Properties predicted by machine learning for possibly hypothetical materials (not calculations)

Calculations on the (10-11) surface of SrNb2O6 [P-31m] with ML-DFT (r2SCAN) yield an ionization potential of 7.4 eV.
With ML-DFT (r2SCAN), we obtain for a-AlTiSrHfOx (Al:Ti:Sr:Hf = 38:33:19:10) (remark: a learned potential made the glass) a static dielectric constant of 14.
Calculations on a-B₀.₆₂₂C₀.₂₃₃N₀.₁₄₄:H (10 at.% H, mass density 1.783 g cm⁻³) with ML-r²SCAN+rVV10 (remark: a learned potential made the glass) yield a Young's modulus of 155 GPa.
Calculations on Ag3Sn on SiGe(110) with ML-r²SCAN with HSE06 band edges (remark: this method failed a lab check) yield an electron barrier of 0.8 eV.